Estimates, from a fitted model

Table. ML-estimated thermal conductivity [W/(m K)].
Rb0.85K0.15Br is 1.5
Li1 Sc1 Se2 (Pna21) is 2.6
Ba1 In1 Li1 O3 is 2.4
Cd0.93Mg0.07CO3 (R-3c) is 3.2
Al2 Nd1 Zr3 is 10
Ba1 Ni8 Pd4 is 34
Eu0.9Ba0.1O is 1.9
Na1 P2 is 2.0
Cu0.88Ag0.1In0.2Sm0.8O2 is 2.3
Ag1 Cs1 I2 is 0.26
Mg1.2Al2Si3Ni1.8O12 (Ia-3d) is 4.9
ZnAsS3 is 1.5
As2 P1 Pd2 is 15
BiMnSCl2 is 0.9
Ge2O7Sc0.3Tm1.7 is 3.2
Cd0.72Zn0.28Te is 2.6
FeP2O4 is 3.2
Mg2Ni3Te is 16
Al7 Er1 P5 Sb3 is 3.6
Al1 Ga1 Gd1 is 15
RbAg5Te3 is 0.19
CuCr0.6Sn1.4S4 (Fd-3m) is 1.2
Cd2 Si1 (Fm-3m) is 10
Sc0.5Yb1.5Si2O7 (C2/m) is 3.9